# Machine-learning estimates (not simulated directly)

ML-r2SCAN meta-GGA run on LaPd6Bi [P4/mmm] finished: interband contribution to ε2 at 5 eV = 9.0
ML-r2SCAN meta-GGA run on Ti3Te2 [P4/mbm] finished: interband contribution to ε2 at 5 eV = 8.47
ML-r2SCAN meta-GGA run on Ti4Mn3Al2Zn7Cu [Pm] finished: interband contribution to ε2 at 5 eV = 10.1
ML-r2SCAN meta-GGA run on LaMg2Ru6 [Immm] finished: interband contribution to ε2 at 5 eV = 7.69
ML-r2SCAN+rVV10 run on Ta2NiS6 [Cmc21] finished: interband contribution to ε2 at 5 eV = 9.2
ML-r2SCAN meta-GGA run on La2Zn12Ga2Ir3Pt2 [I-4m2] finished: interband contribution to ε2 at 5 eV = 8.10
ML-r2SCAN meta-GGA run on V2PtC [R3m] finished: interband contribution to ε2 at 5 eV = 11.3
ML-r2SCAN meta-GGA run on La2Pt5Si [Imm2] finished: interband contribution to ε2 at 5 eV = 8.23
ML-r2SCAN meta-GGA run on MgIn5Hf8 [I-4] finished: interband contribution to ε2 at 5 eV = 8.6
ML-r2SCAN+rVV10 run on CdSb2 [Cmcm] finished: interband contribution to ε2 at 5 eV = 4.64
ML-r2SCAN meta-GGA run on Zr5InGa28Ir7Rh7 [C2/m] finished: interband contribution to ε2 at 5 eV = 11.5
ML-r2SCAN meta-GGA run on Ni3Cu3Ga2 [Pmmm] finished: interband contribution to ε2 at 5 eV = 8.16
ML-r2SCAN meta-GGA run on BaIrPtGe2 [P4/nmm] finished: interband contribution to ε2 at 5 eV = 6.94
ML-r2SCAN meta-GGA run on MgZr3Ni8 [P3m1] finished: interband contribution to ε2 at 5 eV = 8.32
ML-r2SCAN meta-GGA run on SbZr2Cr8Al [R3m] finished: interband contribution to ε2 at 5 eV = 10.1
ML-r2SCAN meta-GGA run on OsPt6In [P4/mmm] finished: interband contribution to ε2 at 5 eV = 6.44
ML-r2SCAN meta-GGA run on CaAu2Zn [Fm-3m] finished: interband contribution to ε2 at 5 eV = 4.81
ML-r2SCAN meta-GGA run on Mg4Rh3Ag [P-31m] finished: interband contribution to ε2 at 5 eV = 4.73
ML-r2SCAN meta-GGA run on ordered VNiGe0.5Si0.5 [Pmc21] finished: interband contribution to ε2 at 5 eV = 9.6
ML-r2SCAN meta-GGA run on Sr3Zr8AlGa7Ni4 [C2/m] finished: interband contribution to ε2 at 5 eV = 7.55
ML-r2SCAN meta-GGA run on Ta6Sn5Pt [Immm] finished: interband contribution to ε2 at 5 eV = 13.7
ML-r2SCAN meta-GGA run on Sc2PtGe2 [C2/m] finished: interband contribution to ε2 at 5 eV = 9.8
ML-r2SCAN meta-GGA run on ordered AuGa1.5Al1.5 [Pmmm] finished: interband contribution to ε2 at 5 eV = 3.31
ML-r2SCAN meta-GGA run on La15In10Cu8Ir6 [P4mm] finished: interband contribution to ε2 at 5 eV = 7.44
ML-r2SCAN meta-GGA run on Ir2CoZn [P4mm] finished: interband contribution to ε2 at 5 eV = 7.16
ML-r2SCAN meta-GGA run on AuMn6Ga6 [P6/mmm] finished: interband contribution to ε2 at 5 eV = 9.6
ML-r2SCAN+rVV10 run on Hg2TaF6 [C2/m] finished: interband contribution to ε2 at 5 eV = 1.03
ML-r2SCAN meta-GGA run on Th2Pd [I4/mcm] finished: interband contribution to ε2 at 5 eV = 7.36
ML-r2SCAN meta-GGA run on ScCa [Cmce] finished: interband contribution to ε2 at 5 eV = 3.11
ML-r2SCAN meta-GGA run on CoNb14Ge [P4/mmm] finished: interband contribution to ε2 at 5 eV = 16.2
ML-r2SCAN meta-GGA run on Hf8Mg5Zn7InPt4 [Fmm2] finished: interband contribution to ε2 at 5 eV = 8.9
ML-r2SCAN meta-GGA run on Hf6N [P-31m] finished: interband contribution to ε2 at 5 eV = 6.83